# A fitted model's guesses for known or invented materials (not calculations)

[ML-r2SCAN] Y9Nb2BO3 (P6322, no. 182): shear modulus = 45.6 GPa